Machine-learning estimates, not calculations

c-Si, S_{Si}–Mnᵢ pair; estimated hybrid DFT (HSE06); binding energy (positive if they attract) (between neutral defects): 1.5 eV
zinc blende GaP in F4̄3m, Li_{Ga}–Y_{Ga} pair; ML-estimated hybrid DFT (HSE06); binding energy (positive if they attract) (between neutral defects): 0.28 eV
rhombohedral LaAlO₃, Ge_{La}–Sr_{La} pair; surrogate hybrid DFT (HSE06); binding energy (positive if they attract) (between neutral defects): 3.91 eV
cubic diamond (C), O_{C}–Feᵢ pair; ML-predicted hybrid DFT (HSE06); binding energy (positive if they attract) (O_C(+1) + Fe_i(+1) → O_C–Fe_i(+2)): 1.37 eV
monoclinic HfO2 in P21/c, N on O's site next to Sc on Hf's site; ML-hybrid DFT (HSE06); binding energy (positive if they attract) (N_O(+4) + Sc_Hf(-1) → N_O–Sc_Hf(+3)): 1.47 eV
alpha-quartz SiO₂, Hᵢ–Kᵢ pair; estimated hybrid DFT (HSE06); binding energy (positive if they attract) (Fermi level at the conduction band's bottom): -0.38 eV
baddeleyite (ZrO₂), Lu_{Zr}–Fᵢ pair; surrogate hybrid DFT (HSE06); binding energy (positive if they attract) (Lu_Zr(-1) + F_i(+1) → Lu_Zr–F_i(0)): 1.03 eV
zinc blende SiGe, As_{Si}–Beᵢ pair, long-range-ordered alloy; ML-estimated hybrid DFT (HSE06); binding energy (positive if they attract) (As_Si(+1) + Be_i(0) → As_Si–Be_i(+1)): 0.16 eV